Machine-learning estimates, not calculations

Task: estimate the estimated r²SCAN+rVV10 result for C2/m CoGe(001) on Pm-3m Sc3InN(110).
Answer: work of separation 3.37 J/m^2

Task: estimate the estimated r²SCAN+rVV10 result for P6/mmm TaB2(0001) on Fm-3m Co2MnGa(110).
Answer: work of separation 5.02 J/m^2

Q: What does estimated r²SCAN+rVV10 give for tetragonal Zr2Ni(110) grown on cubic NbRh3(111)?
A: The work of separation is 4.94 J/m^2.

Q: What does estimated r²SCAN+rVV10 give for hexagonal Be(10-10) grown on hexagonal NiAs(10-11)?
A: The work of separation is 2.69 J/m^2.

Q: What does estimated r²SCAN+rVV10 give for cubic TaIr3(100) grown on cubic Bi4Ge3O12(100) (remark: this method failed a lab check: work of separation)?
A: The work of separation is 1.99 J/m^2.

Q: What does estimated r²SCAN+rVV10 give for tetragonal Pt2Si(101) grown on orthorhombic ScGe(001)?
A: The work of separation is 2.66 J/m^2.

Q: What does estimated r²SCAN+rVV10 give for cubic MgPd(110) grown on orthorhombic TiGe2(010)?
A: The work of separation is 2.02 J/m^2.

Task: estimate the estimated r²SCAN+rVV10 result for P42/mnm Ti2N(110) on P63mc AlN(11-20) (remark: this method failed a lab check: work of separation).
Answer: work of separation 2.59 J/m^2

Q: What does estimated r²SCAN+rVV10 give for Sr(111) on a Ni2B(112) (CuAl2 structure) substrate (remark: this method has passed no lab check, and failed one on pairs that react)?
A: The work of separation is 2.64 J/m^2.

Q: What does estimated r²SCAN+rVV10 give for tetragonal Co2B(110) grown on orthorhombic Cu3Al(001)?
A: The work of separation is 3.85 J/m^2.

Task: estimate the estimated r²SCAN+rVV10 result for cubic LuRh2(110) grown on tetragonal HfO2(001) (remark: this method failed a lab check: work of separation).
Answer: work of separation 2.07 J/m^2

Task: estimate the estimated r²SCAN+rVV10 result for cubic TbHg(111) grown on cubic Xe(111) (remark: this method failed a lab check: work of separation).
Answer: work of separation 0.45 J/m^2

Q: What does estimated r²SCAN+rVV10 give for rhombohedral PtCoO2(0001) grown on cubic K2Te(111) (remark: this method failed a lab check: work of separation)?
A: The work of separation is 1.8 J/m^2.

Task: estimate the estimated r²SCAN+rVV10 result for tetragonal Ir3Si(001) grown on cubic BN(110) (remark: this method failed a lab check: work of separation).
Answer: work of separation 2.2 J/m^2

Q: What does estimated r²SCAN+rVV10 give for cubic KMgF3(100) grown on orthorhombic Ba2PdF6(100)?
A: The work of separation is 1.04 J/m^2.

Q: What does estimated r²SCAN+rVV10 give for orthorhombic ZnCl2(110) grown on tetragonal RbAlF4(100)?
A: The work of separation is 0.53 J/m^2.